Rough figures, taken from calculations and perturbed at random.

The approximate dielectric-dependent hybrid+SOC result for the hole barrier from the first layer into the second of β-(Al₀.₇₅Ga₀.₂₅)₂O₃/β-Al₁.₅In₀.₂₅Ga₀.₂₅O₃, strained to β-Al₁.₅Ga₀.₅O₃ (010) (remark: this method failed a lab check: barrier for holes) is about 0.0 eV.
Q: What is the approximate DFT (r2SCAN) segregation energy (from the interior of InP) for substitutional Se on the As or P site at the In₀.₅Ga₀.₅As/InP(001) heterointerface (1.43×10¹⁴ atoms/cm²)? A: -0.04 eV.
Entry for selenium incorporated interstitially in an amorphous Ti₀.₅₀Si₀.₅₀ film contacting Si (site 2 of sample 1, with 2 titanium and 6 silicon neighbors): approximate r2SCAN (VASP, relaxed) segregation energy from the bulk = about -1.84 eV.
Next is Co Σ9(114) GB (structure 2) + 2C_i (sites 1 and 3), where approximate LDA (VASP) puts the segregation energy per defect at about 0.02 eV.
This section concerns substitutional Be on the Ga or In site at the In₀.₅Ga₀.₅P/GaAs(001) heterointerface (0.78×10¹⁴ atoms/cm²), whose segregation energy (from the interior of GaAs) in approximate DFT (r2SCAN) is 0.02 eV.
Property: partition energy (inside AlN less inside GaN); system: substitutional Mg on the Al or Ga site at the AlN/GaN(0001) heterointerface (2.85×10¹⁴ atoms/cm²); approximate DFT (r2SCAN) value: 0.12 eV.
The approximate DFT (r2SCAN) data give the free energy of segregation to grain boundaries for palladium containing dissolved magnesium at 650 kelvin as about -0.27 eV.
Approximate DFT (r2SCAN) puts the segregation energy (from the interior of Si) for the Si-on-Si₀.₇₅Ge₀.₂₅(001) heterojunction with Zn incorporated on an interfacial Ge or Si lattice site (1.66×10¹⁴ atoms/cm²) (remark: the alloy is an ordered stand-in) at about -0.17 eV.
If you need the transition level above valence band (+2/0) for a S–S defect pair (SO–SO) in m-HfO₂ (remark: a level of S_O–S_O may be missing), approximate DFT (r2SCAN) gives 1.53 eV.
If you need the binding energy (positive if they attract) (Ag_Cd(-1) + v_Te(0) → Ag_Cd–v_Te(-1)) for a vacancy–Ag defect pair (VTe–AgCd) in zinc blende CdTe, approximate hybrid DFT (HSE06) gives about 0.2 eV.
